# Properties predicted by machine learning for materials that may not exist

Calculations on the GdPd2Ge2(105) surface (space group I4/mmm, tetragonal) with ML-r2SCAN yield a WF of 3.9 eV.

Calculations on the MgMoPt2(110) surface (space group Fm-3m, cubic) with ML-r2SCAN yield a WF of 4.4 eV.

With ML-r2SCAN, we obtain for the ScPd2Cd(100) surface (space group Fm-3m, cubic) a WF of 4.2 eV.

Calculations on the CaMg2Ag(131) surface (space group Cmcm, orthorhombic) with ML-r2SCAN yield a WF of 3.4 eV.

With ML-r2SCAN, we obtain for the Pd2Ir(100) surface (space group Cmcm, orthorhombic) a WF of 5.0 eV.

Calculations on the YZr2N2(01-18) surface (space group R-3m, rhombohedral) with ML-r2SCAN yield a WF of 2.7 eV.

Calculations on the Ti5MnBi3(11-20) surface (space group P6_3/mcm, hexagonal) with ML-r2SCAN yield a WF of 4.1 eV.

With ML-r²SCAN+rVV10, we obtain for the (001) surface of Ca16TaCu4Ni7 (space group C2/m) a WF of 2.9 eV.

Calculations on the (100) surface of Al4GeP3 (space group P-43m) with ML-r2SCAN yield a WF of 4.8 eV.

With ML-r2SCAN, we obtain for the TaW2Cu(221) surface (space group P4_2/mmc, tetragonal) a WF of 4.2 eV.

With ML-r2SCAN, we obtain for the La2Pt3Cu(02-21) surface (space group R-3m, rhombohedral) a WF of 3.0 eV.

With ML-r2SCAN, we obtain for the DyPd2Al3(10-10) surface (space group P6/mmm, hexagonal) a WF of 4.0 eV.